Estimates for ideal, clean interfaces

With ML-estimated r2SCAN+rVV10, we obtain for I4/mcm TiSb2(101) on P-3m1 BaMg2As2(10-11) (remark: this method failed a lab check: work of separation) a work of separation per unit area of 0.7 J m⁻².
With ML-estimated r2SCAN+rVV10, we obtain for Fm-3m Ir(110) on P42/nmc Zn3P2(001) (remark: this method failed a lab check: work of separation) a work of separation per unit area of 3.5 J m⁻².
Calculations on a B2 TbZn(111)/fcc copper(100) stack with ML-estimated r2SCAN+rVV10 yield a work of separation per unit area of 2.7 J m⁻².
With ML-estimated r2SCAN+rVV10, we obtain for an orthorhombic ruthenium diboride (100)/cubic MgAu(110) stack a work of separation per unit area of 2.6 J m⁻².
With ML-estimated r2SCAN+rVV10, we obtain for a tetragonal hafnium dihydride (112)/cubic Laves phase MgCu2(100) stack a work of separation per unit area of 2.6 J m⁻².
Calculations on a cubic germanium telluride (110)/orthorhombic Ba3P4(110) stack with ML-estimated r2SCAN+rVV10 yield a work of separation per unit area of 0.7 J m⁻².
With ML-estimated r2SCAN+rVV10, we obtain for a hexagonal AuSn(10-11)/tetragonal Hf3Si2(100) stack a work of separation per unit area of 2.7 J m⁻².
Calculations on a cubic LaCd(110)/cubic TiPtSn(110) stack with ML-estimated r2SCAN+rVV10 (remark: this method failed a lab check: work of separation) yield a work of separation per unit area of 2.5 J m⁻².
With ML-estimated r2SCAN+rVV10, we obtain for P-4m2 InGaSb2(100) [zincblende (110)] on I41/amd ZrSiO4(100) a work of separation per unit area of 0.4 J m⁻².
Calculations on Y(0001) on YTaO4(010) (M′-fergusonite structure) with ML-estimated r2SCAN+rVV10 (remark: this method failed a lab check: a work of adhesion's change between two substrates) yield an interface separation energy of 1.6 J m⁻².
With ML-estimated r2SCAN+rVV10, we obtain for a monoclinic Ni3Sn4(001)/cubic FeNi3(110) stack a work of separation per unit area of 3 J m⁻².
With ML-estimated r2SCAN+rVV10, we obtain for a hexagonal strontium(0001)/tetragonal thallium indium ditelluride (100) stack (remark: this method failed a lab check: work of separation) a work of separation per unit area of 1.3 J m⁻².
Calculations on an orthorhombic chrome carbide (001)/hexagonal manganese antimonide (10-10) stack with ML-estimated r2SCAN+rVV10 yield a work of separation per unit area of 2.7 J m⁻².
Calculations on a m-LaVO4(001)/silica(100) (I-42d) stack with ML-estimated r2SCAN+rVV10 yield a work of separation per unit area of 1.9 J m⁻².
Calculations on a FeSi-type PdGa(100)/cubic lanthanum(110) stack with ML-estimated r2SCAN+rVV10 yield a work of separation per unit area of 2.6 J m⁻².
With ML-estimated r2SCAN+rVV10, we obtain for a cubic ruthenium aluminide (100)/hexagonal niobium diboride (10-11) stack a work of separation per unit area of 5 J m⁻².
Calculations on Nb(110) on TaN(10−11) (ε-TaN structure) with ML-estimated r2SCAN+rVV10 (remark: this method has passed no lab check, and failed one on pairs that react) yield an interface separation energy of 4.1 J m⁻².
Calculations on a D0a Cu3Al(100)/cubic CoGa(110) stack with ML-estimated r2SCAN+rVV10 yield a work of separation per unit area of 3.4 J m⁻².
With ML-estimated r2SCAN+rVV10, we obtain for a hexagonal tungsten carbide (10-10)/NaCl-type gadolinium antimonide (100) stack a work of separation per unit area of 2.5 J m⁻².
With ML-estimated r2SCAN+rVV10, we obtain for Fm-3m MgSe(100) on I4/mmm BaO2(001) a work of separation per unit area of 0.9 J m⁻².
Calculations on P4/nmm HfSiS(001) on Immm Nb3B4(001) with ML-estimated r2SCAN+rVV10 yield a work of separation per unit area of 2.3 J m⁻².
Calculations on Pm-3m SrTiO3(100) on I4/mmm Cs2HgO2(001) with ML-estimated r2SCAN+rVV10 yield a work of separation per unit area of 0.4 J m⁻².
Calculations on an orthorhombic Pt2Ge3(001)/orthorhombic Cu3Sn(001) stack with ML-estimated r2SCAN+rVV10 yield a work of separation per unit area of 1.7 J m⁻².
With ML-estimated r2SCAN+rVV10, we obtain for P42/mnm IrO2(110) on I-42m Cu2CdGeTe4(001) (remark: this method failed a lab check: work of separation) a work of separation per unit area of 1.1 J m⁻².